Au2RuO5 [Cmmm] was studied in ML-r²SCAN, where its largest atomic moment equals 0.86 μB.

RuRh$_{2}$Sc$_{6}$ [Immm] was studied in ML-r²SCAN, where its largest atomic moment equals 0.114 μB.

Within ML-r²SCAN, Fe$_{2}$NaO$_{5}$ [Cmcm] is found to have a largest atomic moment of 3.02 μB.

Within ML-r²SCAN, IrPt$_{5}$ [Pmmn] is found to have a largest atomic moment of 0.42 μB.

Within ML-r²SCAN+rVV10, Co$_{19}$Hf$_{2}$AsP$_{7}$ [Cmmm] is found to have a largest atomic moment of 1.22 μB.

Within ML-r²SCAN, Co$_{4}$V$_{2}$Si [R-3m] is found to have a largest atomic moment of 1.30 μB.

MoNdBa$_{2}$O$_{6}$ [C2/m] was studied in ML-r²SCAN+U (remark: 4f moments left out), where its largest atomic moment equals 0.55 μB.

Within ML-r²SCAN, Ru$_{5}$Ga$_{3}$Mg$_{12}$ [R3] is found to have a largest atomic moment of 0.45 μB.

Within ML-r²SCAN, CuCsMoO4F [Cc] is found to have a largest atomic moment of 0.68 μB.

Within ML-r²SCAN+U, FeZn$_{2}$LiO$_{4}$ [P4bm] is found to have a largest atomic moment of 3.84 μB.

CoFe$_{5}$P$_{2}$ [P-4m2] was studied in ML-revTPSS, where its largest atomic moment equals 2.21 μB.

CuI$_{2}$ [I4$_{1}$/a] was studied in ML-r²SCAN+U, where its largest atomic moment equals 0.363 μB.